Surrogate-model predictions

ML-r²SCAN+rVV10 predicts that the NiAl(110)–rock salt-structured NbC(110) interface (remark: this method has passed no lab check, and failed one on pairs that react) has a work of separation W_sep of 3.33 J m⁻². ML-r²SCAN+rVV10 gives I4/mmm Hf3Te2(001) on C2/m As2Te3(201) (remark: this method failed a lab check: work of separation) a work of separation W_sep of 0.26 J m⁻². ML-r²SCAN+rVV10 predicts that Pm-3m TiRu(100) on Pmmn Cu3Al(001) has a work of separation W_sep of 3.76 J m⁻². ML-r²SCAN+rVV10 predicts that P-4m2 Si3Ge(210) [diamond structure (310)] on Fm-3m HgF2(100) has a work of separation W_sep of 3.16 J m⁻². ML-r²SCAN+rVV10 predicts that P63/mmc NiSb(10-10) on Fm-3m HfO2(111) (remark: this method failed a lab check: work of separation) has a work of separation W_sep of 0.37 J m⁻². ML-r²SCAN+rVV10 predicts that hexagonal PdTe(10-10) on cubic CsPbCl3(110) (remark: this method failed a lab check: work of separation) has a work of separation W_sep of 0.28 J m⁻². ML-r²SCAN+rVV10 predicts that Pm-3m ZrRu(110) on P42/mnm CrO2(101) has a work of separation W_sep of 3.78 J m⁻². ML-r²SCAN+rVV10 predicts that hexagonal Zr(10-11) on orthorhombic ThS2(100) (remark: this method failed a lab check: work of separation) has a work of separation W_sep of 2.3 J m⁻².